the zirconium silicon sulfide/1L-PtSe2 junction was studied in ML-r2SCAN+rVV10, where its unrelaxed separation energy per unit area equals 0.3 J m⁻².
the vanadium disulfide/1L-MoSi2N4 junction was studied in ML-r2SCAN+rVV10, where its unrelaxed separation energy per unit area equals 0.3 J m⁻².
the lead (111)/1L-α-In2Se3 (octahedral indium down) junction was studied in ML-r2SCAN+rVV10, where its unrelaxed separation energy per unit area equals 0.5 J m⁻².
monolayer PbI2 on Sb(01-12) was studied in ML-r2SCAN+rVV10, where its unrelaxed separation energy per unit area equals 0.2 J m⁻².